Neural-network predictions for real and hypothetical materials (not calculations)

| formula | space group | functional | result |
|---|---|---|---|
| Ti6CrRh5 | Cmmm | ML-r²SCAN | modulus of elasticity in shear 58 GPa |
| BaInMgRh₄Sn₂ | F-43m | ML-r²SCAN | estimated electronic band gap 0.00 eV |